These calculated values have been blurred a little, so none is exact

## o-HfO2 (Pca21), defect pair of scandium substituting for hafnium and nitrogen substituting for oxygen
approximate hybrid DFT (HSE06) results
binding energy (positive if they attract) (N_O(+3) + Sc_Hf(-1) → N_O–Sc_Hf(+2)): 0.92 eV